A neutral vacancy on the silver sublattice in orthorhombic silver(I) phosphate (Ag₃PO₄) [Pmn2₁] (μ_Ag at the Ag-rich limit) was studied in ML-DFT-r2SCAN, where its ΔE_f equals 0.70 eV.